Surrogate-model predictions

β-DyH2(111)/tetragonal CoSn2(101) junction by ML-estimated r²SCAN+rVV10 => W_sep 1.5 J/m^2
TiSi2(021) [Cmcm]/rhombohedral perovskite LaCuO3(10-14) junction by ML-estimated r²SCAN+rVV10 => W_sep 3.2 J/m^2
rhombohedral Ni3S2(10-11)/cubic BaSnO3(100) junction by ML-estimated r²SCAN+rVV10 (remark: this method failed a lab check: work of separation) => W_sep 1.4 J/m^2
Pm-3m PdCu3(110) on R-3m SrSn2As2(0001) by ML-estimated r²SCAN+rVV10 => W_sep 1.8 J/m^2
P4/mbm Mo3B2(110) on P-3m1 BaMg2P2(10-11) by ML-estimated r²SCAN+rVV10 (remark: this method failed a lab check: work of separation) => W_sep 2 J/m^2
Im-3m Nb(110) on Fm-3m Al(111) by ML-estimated r²SCAN+rVV10 => W_sep 3.7 J/m^2
tetragonal WB(001)/trigonal La2O3(01-11) junction by ML-estimated r²SCAN+rVV10 (remark: this method failed a lab check: work of separation) => W_sep 1.3 J/m^2
hexagonal AuSn(10-11)/tetragonal AlInP2(100) [zincblende (110)] junction by ML-estimated r²SCAN+rVV10 (remark: this method failed a lab check: work of separation) => W_sep 1 J/m^2
Ta(110) bonded to C49-structured TiSi2(010) by ML-estimated r²SCAN+rVV10 (remark: this method has passed no lab check, and failed one on pairs that react) => W_sep 4.3 J/m^2
rhombohedral CuInO2(01-12)/spinel ZnRh2O4(110) junction by ML-estimated r²SCAN+rVV10 => W_sep 1.7 J/m^2
hexagonal NiSb(10-10)/cubic LaRu2(100) junction by ML-estimated r²SCAN+rVV10 => W_sep 2.6 J/m^2
hexagonal LiPd(10-10)/cubic BeSe(110) junction by ML-estimated r²SCAN+rVV10 (remark: this method failed a lab check: work of separation) => W_sep 1.2 J/m^2
Rh(001) bonded to VSi2(11−21) by ML-estimated r²SCAN+rVV10 (remark: this method has passed no lab check, and failed one on pairs that react) => W_sep 5.1 J/m^2
cubic Mo3Ga(110)/cubic Co2MnGa(110) junction by ML-estimated r²SCAN+rVV10 => W_sep 4.8 J/m^2
Ce(111) bonded to SrMoO3(110) by ML-estimated r²SCAN+rVV10 (remark: this method has passed no lab check, and failed one on pairs that react) => W_sep 2.9 J/m^2
cubic LaMg(110)/monoclinic Pt6Si5(001) junction by ML-estimated r²SCAN+rVV10 => W_sep 3.4 J/m^2